Values estimated by a neural network (not calculations).

β-Al1.25Ga0.75O3/β-Al1.25In0.5Ga0.25O3 on β-In0.5Ga1.5O3(001) / an ML model of a dielectric-dependent hybrid with spin–orbit coupling (remark: this method failed a lab check) / conduction band offset Ec(β-Al₁.₂₅In₀.₅Ga₀.₂₅O₃) − Ec(β-Al₁.₂₅Ga₀.₇₅O₃): -0.44 eV